Crystal & Symmetry & Functional & Remark & Result \\
\hline
Y2SiSe5 & C2/c & ML-r2SCAN+rVV10 & - & estimated bandgap 2.1 eV \\
film of Cu(100) on HfSiO4(100) & - & ML-r2SCAN+rVV10 & this method failed a lab check & ideal work of separation 1.0 J m-2 \\
BeErAsSe (111) & P4/nmm & ML-r²SCAN & - & E_vac − EF 4.2 eV \\
Li-doped Ag at 550 K & - & ML-r²SCAN & - & ΔG_seg at grain boundaries -0.1 eV \\